Machine-learning estimates for materials that may not exist.

[ML-r²SCAN+rVV10] GePN3 (10-1) (P21, #4): surface energy = 1.62 J/m2
[ML-r²SCAN] Cr6Al2B (Fm-3m), (110) surface: surface energy = 2.24 J/m2
[ML-r²SCAN] Fe2Co6IrPd (P4/mmm), (104) surface: surface energy = 2.23 J/m2
[ML-r²SCAN] Ti5Mg4GeO16 (20-1) (Cm, #8): surface energy = 1.06 J/m2
[ML-r²SCAN] Ni5ErH6 (01-14) (P3m1, #156): surface energy = 1.18 J/m2
[ML-r²SCAN] Co2AcRb2H12 (001) (Cmmm, #65): surface energy = 0.33 J/m2
[ML-r²SCAN+U] SnCoBr6 (0001) (R-3, #148): surface energy = 0.06 J/m2
[ML-r²SCAN+rVV10] Be4LiSb3 (11-20) (P63/mmc, #194): surface energy = 0.63 J/m2